Estimated by a model fitted to DFT

Calculations on yttrium substituting for hafnium paired with an extra, interstitial oxygen atom in o-HfO2 (Pca21) with ML-estimated HSE06 yield a binding energy when E_F lies at the host's own trapped hole's level of 0.52 eV.